Estimated by a model fitted to DFT

* PbTiO3(100) [P4mm] on an Ag2ZnSiS4(010) [Pc] substrate: ML-predicted r²SCAN+rVV10 separation work 0.61 J m-2